ML-r²SCANh gives Bi23Cs44Ga7HgK2 in P2/m, monoclinic an estimated band gap Eg of 1.09 eV.